- Zr2Ni7 [R-3m, rhombohedral]: ML-DFT-r2SCAN bulk modulus B 193 GPa
- CuGeSiAsTe [P21/c]: ML-DFT-r2SCAN enthalpy of formation -0.1 eV/atom
- Zr2AgSnPd2Pt2 [I4/mmm, tetragonal]: ML-DFT-r2SCAN bulk modulus B 165 GPa
- Ti6ZnSe5 [C2/m, monoclinic]: ML-r2SCAN+rVV10 enthalpy of formation -1.1 eV/atom
- Ti-Si-Sc-O-N glass (cation ratio Ti:Si:Sc = 47:43:10, N/(N+O) = 0.3): an ML model of a learned potential mass density 3.5 g/cm³
- Ca3In(1 1 1) surface [Pm-3m, cubic]: ML-DFT-r2SCAN γ_surf 0.6 J m-2
- Al3Sc (111) on top of orthorhombic perovskite-structured NaTaO3 (001): ML-r2SCAN+rVV10 with HSE06 band edges barrier height Φ_Bn 0.0 eV
- KLaZn4P4 [P-3m1]: ML-DFT-HSE06 predicted energy gap 1.0 eV
- YAu4P2F [Pm]: ML-r2SCAN+rVV10 predicted energy gap 0.0 eV
- C7H11O15S2La3 [P-1]: ML-r2SCAN+rVV10 effective mass (holes) 13 m0
- amorphous SiO2/HfO2 stack with an oxide layer whose cations are 75% boron and 25% thallium: ML-DFT-r2SCAN (remark: a learned potential made the glass; this method failed a lab check; the HfO2 is largely crystalline) Vth change -0.65 V
- Cd2Sn2Sb3 [R3m]: ML-DFT-r2SCAN ħω_p 3.2 eV
- AlxGa1−xN (x = 0.75)/MgxZn1−xO (x = 0.375) heterojunction grown on ZnO(10−10): ML-HSE06 + spin-orbit coupling (remark: this method failed a lab check) ΔE_c (Mg0.375Zn0.625O relative to Al0.75Ga0.25N) -0.6 eV
- CsCeIn2P2S9 [P2_1/c, monoclinic]: ML-r2SCAN+rVV10 effective mass (holes) 33 m0
- K3TaGe4 [P21/c]: ML-DFT-r2SCAN modulus of rigidity (G) 12 GPa
- Ni2VIn [Fm-3m, cubic], Ni–V antisite pair, charge: 0: ML-DFT-r2SCAN energy required to interchange two atoms on nearby lattice sites 0.3 eV
- Si8Pd9Pt3 [P-42m, tetragonal]: ML-DFT-r2SCAN enthalpy of formation -0.6 eV/atom
- Fm-3m BaF2 (111)/Fm-3m SnF3 (111) junction: ML-r2SCAN+rVV10 (remark: this method failed a lab check) work of separation per unit area 0.6 J m-2
- BeVZnNi3 [Cmmm, orthorhombic]: ML-DFT-r2SCAN enthalpy of formation -0.2 eV/atom
- Rh20Al3B6 [Fm-3m, cubic]: ML-DFT-PBEsol electrical resistivity at 300 K 43 μΩ·cm
- CuSi glass (atomic ratio Cu:Si = 25:75): ML-DFT-r2SCAN (remark: a learned potential made the glass; the modulus is about 15% above a fully relaxed glass's) Young's modulus 98 GPa
- Co2Pt(10-11) surface [R-3, rhombohedral]: ML-RPBE RPBE adsorption energy of H -0.3 eV
- Rb2ZrSe3 [P21/c]: ML-r2SCAN+rVV10 effective mass (holes) 1.1 m0
- Ga3W in contact with a-ZrO2: ML-DFT-r2SCAN (remark: a learned potential made the glass) unrelaxed work of separation 0.8 J m-2